Crystal  Space group  Theory  ε1 at 633 nm
ZnRh6Ni5  Immm, no. 71  ML-r²SCAN  -17.7
V5S4  I-42m, no. 121  ML-r²SCAN  4.3
Al9Zn2Y3  Immm, no. 71  ML-r²SCAN  -2.6
Ga4PtRu2In  R-3m  ML-r²SCAN  0.2
Pd12NbCa3  P4/mmm, no. 123  ML-r²SCAN  -0.4
V3CAs  Cmcm  ML-r²SCAN  -2.7
ordered SrIn0.8Al0.2  P4/mmm, no. 123  ML-r²SCAN  -9.6
Mg3Ag2Sb  Cmmm, no. 65  ML-r²SCAN  -12.0
SnAg2Rh3  Cmcm, no. 63  ML-r²SCAN  -6.4
TmTe (thulium monotelluride)  Fm-3m, no. 225  ML-r2SCAN+rVV10  -3.1
Mn7Fe  Im-3m  ML-r²SCAN  1.9
PtAuGa  P-62m  ML-r²SCAN  -3.3